| Formula | Method | Free energy of segregation to grain boundaries [eV] |
|---|---|---|
| O in Ni at 850 K | ML-r²SCAN | -1.27 |
| manganese in cobalt at 800 K | ML-r²SCAN | -0.25 |
| tantalum in titanium at 750 K | ML-r²SCAN | -0.21 |
| Au in Cu at 400 K | ML-r²SCAN | -0.34 |
| platinum in tungsten at 550 K | ML-r²SCAN | -1.75 |
| thallium in aluminum at 400 K | ML-r²SCAN | -0.77 |
| oxygen in molybdenum at 850 K | ML-r²SCAN | -2.63 |
| Zn in Al at 800 K | ML-r²SCAN | -0.16 |
| magnesium in aluminum at 900 K | ML-r²SCAN | -0.31 |
| germanium in nickel at 500 K | ML-r²SCAN | -0.38 |
| Mg in Ir at 900 K | ML-r²SCAN | -0.38 |
| tellurium in copper at 650 K | ML-r²SCAN | -0.94 |
| boron in cobalt at 850 K | ML-r²SCAN | -1.42 |
| lanthanum in palladium at 600 K | ML-r²SCAN | -0.94 |
| Nb in Ru at 650 K | ML-r²SCAN | -0.32 |
| Al in Mo at 600 K | ML-r²SCAN | -0.24 |
| hafnium in gold at 900 K | ML-r²SCAN | -0.15 |
| strontium in titanium at 450 K | ML-r²SCAN | -0.51 |
| boron in nickel at 600 K | ML-r²SCAN | -1.62 |
| phosphorus in copper at 550 K | ML-r²SCAN | -0.87 |
| gallium in silver at 550 K | ML-r²SCAN | -0.19 |
| nitrogen in nickel at 850 K | ML-r²SCAN | -0.80 |
| zirconium in gold at 650 K | ML-r²SCAN | -0.19 |
| magnesium in molybdenum at 900 K | ML-r²SCAN | -0.48 |
| zirconium in silver at 650 K | ML-r²SCAN | -0.14 |
| selenium in tantalum at 400 K | ML-r²SCAN | -1.66 |
| sulfur in copper at 700 K | ML-r²SCAN | -0.96 |
| Ta in W at 400 K | ML-r²SCAN | -0.27 |
| arsenic in copper at 750 K | ML-r²SCAN | -0.59 |
| Re in Ti at 800 K | ML-r²SCAN | -0.44 |
| barium in titanium at 700 K | ML-r²SCAN | -0.60 |
| zinc in silver at 900 K | ML-r²SCAN | -0.15 |